Machine-learning estimates, not calculations

With ML-predicted HSE06, we obtain for silver on the hafnium site paired with sulfur in place of one oxygen atom in monoclinic HfO2 a charge-conserving binding energy for Ag_Hf(-1) + S_O(+2) → Ag_Hf–S_O(+1) of 3.91 eV.